Output of a DFT surrogate for possibly hypothetical materials

| Formula | Symmetry | Theory | Second-order elastic constant C13 [GPa] |
|---|---|---|---|
| Y4Rh4Al | C2/m | ML-r²SCAN | 85 |
| La4Rh4Cr | No. 12 | ML-r²SCAN | 62 |